Values estimated by a neural network for real and hypothetical materials

With ML-r²SCAN, we obtain for triclinic manganese indium tungsten oxide MnIn₂WO₄ [P1] a formation energy from the elements of -1.6 eV/atom.

Calculations on Li2Co3TiO8 [C2/m] with ML-r²SCAN+U yield a formation energy from the elements of -1.9 eV/atom.